Machine-learning estimates, not calculations

wurtzite gallium(III) nitride, K_i-H_i associate by estimated HSE06 → pair binding energy (positive if bound) for H_i⁺ + K_i⁺ ⇌ (H_i–K_i)²⁺ -0.13 eV
monoclinic hafnium dioxide, Hf_i-Y_Hf associate by ML-estimated HSE06 → pair binding energy (positive if bound) for Y_Hf⁻ + Hf_i⁻ ⇌ (Y_Hf–Hf_i)²⁻ 0.12 eV